Note: every value here is a machine-learned estimate of the named method's result; none was calculated or measured. Some random noise has been added.

For the La/Si(001) heterointerface hosting the Zr_i defect (remark: an idealized interface), the interface segregation energy (referenced to the dopant inside the semiconductor, negative if the best interface site attracts it) at the ML-estimated r2SCAN level of theory is about -1.65 eV.
Question: For a single Sb atom replacing Ge where NiSi (MnP type) meets Ge(111) (remark: an idealized interface), what is the segregation energy (best interface site versus semiconductor bulk, negative values favour pile-up) in ML-estimated r2SCAN? Answer: -1.01 eV.
Note that the ML-estimated r2SCAN segregation energy (dopant energy at the best interface site minus that inside the semiconductor) for an interface between VSi2 and Ge(111) containing substitutional Sb on the Ge site (remark: an idealized interface) is about -0.8 eV.
For the interfacial segregation energy (energy at the preferred interface site, taking the semiconductor interior as zero) of Y5Ge3 on Si(001) with Zr at an interstitial site at the interface (remark: an idealized interface), ML-estimated r2SCAN yields about -1.06 eV.
Method: ML-estimated r2SCAN; property: energy of segregation (dopant at the optimal interface site minus dopant in the semiconductor); structure: an interstitial Ag atom in the interfacial region of Nb3Ge (A15)/Si(001) (remark: an idealized interface); value: -1.9 eV.
